| Formula | Symmetry | System | Method | Surface energy [J/m2] |
|---|---|---|---|---|
| K2HgSiO4 | I-4 | (1 0 1) facet | ML-r2SCAN | 0.41 |
| CsBiSiS4 | P21/c | (11-1) surface | ML-r²SCAN+rVV10 | 0.27 |
| Ba2Rh2Zn | R-3m | (01-18) facet | ML-r²SCAN+rVV10 | 0.69 |
| CaCuNiTe3 | Cmcm | (0 1 0) facet | ML-r2SCAN | 0.22 |
| Pt3Sn2Sb | Cmcm | (1 1 0) facet | ML-RPBE | 0.64 |
| PtP2S2 | R-3 | (11-20) facet | ML-r²SCAN+rVV10 | 0.82 |
| Ca3HfSi2O9 | P2_1/c | (1 2 0) facet | ML-r2SCAN | 1.20 |
| BaMgF4 | I41/a | (103) surface | ML-r²SCAN+rVV10 | 0.62 |
| Ta2NbGa | I4/mmm | (1 1 0) facet | ML-r2SCAN | 2.30 |
| Rh2Be3 | P-3m1 | (11-21) facet | ML-r2SCAN | 2.24 |
| Ba2La4Sb3N2 | I4/mmm | (1 0 0) facet | ML-r²SCAN+rVV10 | 0.75 |
| YZn11Si | C2/m | (2 0 -1) facet | ML-r2SCAN | 1.01 |
| BeSiNP | I2_12_12_1 | (1 0 2) facet | ML-r2SCAN | 1.79 |
| Pb2IrO6 | Pmm2 | (012) surface | ML-PBEsol | 0.75 |
| CuRh2O4 | Pnma | (2 0 1) facet | ML-r²SCAN+rVV10 | 1.82 |
| ordered In0.5Al0.5Ni3 | Fm-3m | (3 3 1) facet | ML-r2SCAN | 1.97 |
| VO[AlO2F(OH)] | P2_12_12_1 | (0 1 0) facet | ML-r²SCAN+U+rVV10 | 0.86 |
| Ca2Sc2O5 | Imma | (1 1 0) facet | ML-r2SCAN | 1.08 |
| Co3Cr4(AsO4)6 | P-1 | (0 1 0) facet | ML-r²SCAN+U | 0.92 |
| Ag5P3 | Cmmm | (0 1 0) facet | ML-r2SCAN | 0.43 |
| PbSn3Se4 | R3m | (10-11) facet | ML-r2SCAN | 0.23 |
| BeSrO2 | P3_121 | (10-12) facet | ML-r2SCAN | 1.15 |
| Cu3ZnAl2 | P-3m1 | (0001) facet | ML-r2SCAN | 1.21 |
| Sr5Te2(TaTe3)(TaTe4) | P1 | (0 1 -1) facet | ML-r2SCAN | 0.31 |